Machine-learning estimates, not calculations

We ran ML-r²SCAN+rVV10 on MoP<sub>2</sub> (010) [Cmc2<sub>1</sub>] on YB<sub>2</sub> (10-10) [P6/mmm] and found that its work of separation is 2.73 J/m².

When PbSe (100) [Fm-3m] on BaMg<sub>2</sub>As<sub>2</sub> (10-11) [P-3m1] is calculated with ML-r²SCAN+rVV10, the work of separation is 0.78 J/m².

When Fd-3m CoAl2O4(100) on P21/c Pb2O3(10-1) is calculated with ML-r²SCAN+rVV10, the work of separation is 1.44 J/m².

When P<sub>2</sub>O<sub>5</sub> (100) [Pnma] on Ba<sub>2</sub>HfS<sub>4</sub> (001) [I4/mmm] is calculated with ML-r²SCAN+rVV10, the work of separation is 0.34 J/m².

We ran ML-r²SCAN+rVV10 on Ir (110) [Fm-3m] on Nb<sub>3</sub>B<sub>2</sub> (110) [P4/mbm] and found that its work of separation is 5.59 J/m².

When TlBiS<sub>2</sub> (0001) [R-3m] on Bi<sub>2</sub>O<sub>2</sub>Te (112) [I4/mmm] is calculated with ML-r²SCAN+rVV10, the work of separation is 0.38 J/m².

When WTe<sub>2</sub> (001) [Pmn2<sub>1</sub>] on LaZn (100) [Pm-3m] is calculated with ML-r²SCAN+rVV10, the work of separation is 1.57 J/m².

We ran ML-r²SCAN+rVV10 on Pm-3m YZn(110) on Fm-3m ThN(100) and found that its work of separation is 1.73 J/m².

When CoSi<sub>2</sub> (111) [Fm-3m] on TiTe<sub>2</sub> (0001) [P-3m1] is calculated with ML-r²SCAN+rVV10, the work of separation is 0.74 J/m².

We ran ML-r²SCAN+rVV10 on Pt<sub>2</sub>Te<sub>3</sub> (0001) [R-3m] on SrF<sub>2</sub> (111) [Fm-3m] (remark: this method failed a lab check: work of separation) and found that its work of separation is 0.3 J/m².

We ran ML-r²SCAN+rVV10 on Pt<sub>2</sub>Ge (10-10) [P-62m] on CaMoO<sub>4</sub> (101) [I4<sub>1</sub>/a] (remark: this method failed a lab check: work of separation) and found that its work of separation is 0.68 J/m².

We ran ML-r²SCAN+rVV10 on YB<sub>6</sub> (110) [Pm-3m] on CuInSe<sub>2</sub> (110) [I-42d] (remark: this method failed a lab check: work of separation) and found that its work of separation is 1.55 J/m².